Properties predicted by machine learning for possibly hypothetical materials

tetragonal Ba2Y2O5 in P4/mmm was studied in ML-r2SCAN, where its effective mass of holes equals 1.40 m_e.